Estimates, from a fitted model

entry: tetragonal Mn5Mo [P4/mmm] | ML-estimated enthalpy of formation | 0.01 eV/atom
entry: Nb8N | ML-estimated enthalpy of formation | -0.29 eV/atom